Neural-network predictions (not simulated directly):

Crystal, Symmetry, Functional, Result
La2Mg2Rh4Se, No. 139, ML-DFT (r2SCAN), free-carrier plasma frequency 3.3 eV
LaCu2Sb2O4Te2, I4/mmm, ML-r2SCAN+rVV10, free-carrier plasma frequency 2.5 eV
Li5RhNi, No. 44, "ML-r2SCAN, from the Fermi surface", ⟨ħω_p⟩ 4.5 eV
Sr6Zr4Zn5In2Ni, No. 5, ML-DFT (r2SCAN), free-carrier plasma frequency 1.6 eV
LaAu4ZnAl2, C2, ML-DFT (r2SCAN), free-carrier plasma frequency 4.3 eV
Mg4TiSnAu8, P-3m1, "ML-r2SCAN, from the Fermi surface", ⟨ħω_p⟩ 4.5 eV
Ca2LaRh, No. 62, ML-DFT (r2SCAN), free-carrier plasma frequency 1.7 eV
Sn7PtAu4, No. 6, ML-DFT (r2SCAN), free-carrier plasma frequency 5.1 eV
Ca2Rh2Zn3, No. 12, ML-DFT (r2SCAN), free-carrier plasma frequency 4.1 eV
AgSn, No. 11, ML-DFT (r2SCAN), free-carrier plasma frequency 7.7 eV
Ca15Zn2Cu30Pd3C6N4, P-1, ML-DFT (r2SCAN), free-carrier plasma frequency 2.3 eV
ordered Ag2In0.5Ga0.5, No. 63, ML-DFT (r2SCAN), free-carrier plasma frequency 6.5 eV
Sr2MgCu2, No. 71, ML-r2SCAN+rVV10, free-carrier plasma frequency 4.4 eV
CaFe2SiP, I4mm, ML-DFT (r2SCAN), free-carrier plasma frequency 2.7 eV
Ba2CaZn4Pd3, No. 115, ML-DFT (r2SCAN), free-carrier plasma frequency 3.6 eV
Pd3Pt3BeSb2, No. 189, ML-DFT (r2SCAN), free-carrier plasma frequency 4.2 eV
Ba14InSn, No. 39, ML-DFT (r2SCAN), free-carrier plasma frequency 0.9 eV
Zr2CdN, No. 84, ML-DFT (r2SCAN), free-carrier plasma frequency 2.9 eV
K2AmO3, C2/m, ML-DFT (r2SCAN), free-carrier plasma frequency 0.5 eV
Sc2Mg2C, R-3m, ML-DFT (r2SCAN), free-carrier plasma frequency 3.7 eV
La6MnTe2, No. 189, ML-r2SCAN+rVV10, free-carrier plasma frequency 1.7 eV
Ni6Pd3Pt3Au11, No. 164, ML-DFT (r2SCAN), free-carrier plasma frequency 5.0 eV
Bi12Au6Sn, No. 63, ML-DFT (r2SCAN), free-carrier plasma frequency 3.6 eV
U9Fe12Ni2Ge13, No. 115, ML-DFT (r2SCAN), free-carrier plasma frequency 1.8 eV
Pa2SnO2, I4/mmm, ML-DFT (r2SCAN), free-carrier plasma frequency 2.7 eV
LiGe, No. 198, "an ML model of the bands' velocities (r2SCAN, with PBEsol's spin-orbit correction)", intraband plasma energy at the r2SCAN level 2.6 eV
Bi2LaS, No. 166, ML-r2SCAN+rVV10, free-carrier plasma frequency 5.3 eV
LiAl5, No. 191, ML-r2SCAN+rVV10, free-carrier plasma frequency 8.7 eV
Hf2AuRu, No. 123, ML-DFT (r2SCAN), free-carrier plasma frequency 5.0 eV
Ba3Er2Sn3Ir6Au5, No. 164, ML-DFT (r2SCAN), free-carrier plasma frequency 3.0 eV
BaAu3As, No. 63, ML-DFT (r2SCAN), free-carrier plasma frequency 3.3 eV
AmTe, Fm-3m, "ML-r2SCAN, from the Fermi surface", ⟨ħω_p⟩ 2.0 eV